Estimated by a model fitted to DFT

Compound, Method, Work of separation (WoS) [J/m^2]
Pmmn TaNi3(010) on Fd-3m YNi2(111), ML-r2SCAN+rVV10, 4.4